Machine-learning estimates for real and hypothetical materials (not simulated directly):

Calculations on Ac2Te3 in Ia-3 (absolute temperature 300 K) with ML-DFT (r2SCAN) yield a thermal diffusivity α (lattice only) of 1.6 mm²/s.

With ML-DFT (r2SCAN), we obtain for BeBi in P-1 a constant-volume specific heat (Cv, 298 K) of 0.19 kJ/(kg K).

With ML-DFT (r2SCAN), we obtain for Sr2Mg3Zn4Be in P-4m2 a R_min at the reflectivity dip of 57 %.

Calculations on FeReO4 in P21212 with ML-r²SCAN+U yield a net spin moment of 0.00 μ_B/atom.

Calculations on the S_i defect in ordered Hg0.5Mg0.5S in Pna21 (at the defect's most favorable μ limit) with ML-r²SCAN with HSE06 band edges (remark: further charges may be stable) yield a defect formation energy at the valence band maximum (q = +2) of 0.0 eV.

Calculations on Ca2CuIrN2 in Pmmm with ML-DFT (r2SCAN) yield a C_abs/V of a small sphere in water (700–1350 nm) of 6.2 μm²/μm³.

With ML-r²SCAN+rVV10, we obtain for RbCaTeBr in R3m a DOS effective mass m*_DOS (holes) of 2.4 m₀.

With ML-DFT (r2SCAN), we obtain for Y3Ni7Al2 in R-3m a magnitude of the spin polarisation P at the Fermi energy of 3 %.